Estimated by a model fitted to DFT

formula & method & remark & work of separation [J/m²] \\
\hline
Ta$_{2}$B(101)/LaTaO$_{4}$(001) stack & ML-estimated r²SCAN+rVV10 & this method failed a lab check: work of separation & 2.48 \\
Nb$_{6}$C$_{5}$(11$\bar{1}$)/AcH$_{2}$(110) stack & ML-estimated r²SCAN+rVV10 & - & 1.9 \\